Estimated by a model fitted to DFT

Crystal  Case  Theory  Remark  Energy of the -1/-2 transition above the valence band top [eV]
rock-salt MgO  N atom occupying an O site paired with a Cl atom at an interstitial site  ML-predicted HSE06  shallow levels aren't counted  4.93